Within ML-r2SCAN+rVV10 with HSE06 band edges, rhombohedral GeTe(11-20) with a rhombohedral RbTbSe2(10-11) overlayer, lattice match 2 (remark: 4f levels left out) is found to have a VBO (RbTbSe2 relative to GeTe) of -1.12 eV.